Estimates for ideal, clean interfaces

| compound | method | remark | work of separation [J/m²] |
|---|---|---|---|
| HfTe₂ (0001) [P-3m1]/SnSe₂ (0001) [P-3m1] junction | ML-predicted r²SCAN+rVV10 | this method failed a lab check: work of separation | 0.3 |
| Hf (0001) [P6₃/mmc]/Pt₂Si (100) [I4/mmm] junction | ML-predicted r²SCAN+rVV10 | - | 4.4 |
| P63/mmc Zr2InN(0001) on Pnma SrCO3(100) | ML-predicted r²SCAN+rVV10 | this method failed a lab check: work of separation | 1.3 |
| Y₂C₃ (110) [I-43d]/Nb (110) [Im-3m] junction | ML-predicted r²SCAN+rVV10 | - | 2.6 |
| PrMg (100) [Pm-3m]/ThSe (100) [Fm-3m] junction | ML-predicted r²SCAN+rVV10 | - | 1.2 |
| LaTe (100) [Fm-3m]/Mg (10-10) [P6₃/mmc] junction | ML-predicted r²SCAN+rVV10 | - | 0.8 |
| Gd₂BiO₂ (001) [I4/mmm]/HfO₂ (110) [Fm-3m] junction | ML-predicted r²SCAN+rVV10 | this method failed a lab check: work of separation | 2.1 |
| VFeSb (110) [F-43m]/Al₂O₃ (0001) [R-3c] junction | ML-predicted r²SCAN+rVV10 | - | 1.1 |
| Zn(0001) on MoN(10−10) (δ-MoN structure) | ML-predicted r²SCAN+rVV10 | this method has passed no lab check, and failed one on pairs that react | 1.4 |
| Pt₃Ge (101) [I4/mcm]/InSb (111)A [F-43m] junction | ML-predicted r²SCAN+rVV10 | this method failed a lab check: work of separation | 1.7 |
| P-421c Pd4Se(100) on P21/c Ca3WO6(10-1) | ML-predicted r²SCAN+rVV10 | this method failed a lab check: work of separation | 1.3 |
| Ta₆S (100) [C2/c]/HfB₁₂ (110) [Fm-3m] junction | ML-predicted r²SCAN+rVV10 | - | 4.9 |
| TiSi (210) [Pnma]/Pd (111) [Fm-3m] junction | ML-predicted r²SCAN+rVV10 | - | 4.2 |
| MgB₄ (100) [Pnma]/Bi₂Te₃ (0001) [R-3m] junction | ML-predicted r²SCAN+rVV10 | - | 0.5 |
| MnAs (10-10) [P6₃/mmc]/CaHCl (001) [P4/nmm] junction | ML-predicted r²SCAN+rVV10 | this method failed a lab check: work of separation | 0.3 |
| Nb₃Sn (110) [Pm-3n]/Cu₂O (110) [Pn-3m] junction | ML-predicted r²SCAN+rVV10 | this method failed a lab check: work of separation | 3.9 |